Estimates from a network trained on simulations for known or invented materials (not first-principles results):

formula, space group, case, method, result
Sr3P2, R-3c, -, ML-r2SCAN+SOC, spin-splitting parameter α of the conduction band 0.0000 eV Å
Mn3Ga4Al, Pmmm, -, ML-DFT (r2SCAN), spin polarization of the density of states at the Fermi level -13 %
Gd2Cu2O5 (gadolinium copper oxide), Pbam, T = 300 K, ML-DFT (r2SCAN), phononic part of the thermal conductivity 3.11 W m-1 K-1
Hg5AuGe (mercury gold germanide), P4/mmm, -, ML-DFT (r2SCAN), square root of the mean-square Fermi velocity 10.1 ×10⁵ m/s
BaNaAgGeS4, P42/nnm, -, ML-DFT (r2SCAN), electron eff. mass (ab plane) 0.45 mₑ
La3ErTe6 (lanthanum erbium telluride), R-3, T = 300 K, ML-r2SCAN+rVV10, thermal-conductivity-weighted median phonon group velocity 1.45 km/s
C18H10BF2N3, P-1, -, ML-r2SCAN+rVV10, theoretical density 1.59 g/cm^3
Ir5Ga2C3 (iridium gallium carbide), R-3m, -, ML-DFT (r2SCAN), reflectivity at 650 nm 50.5 %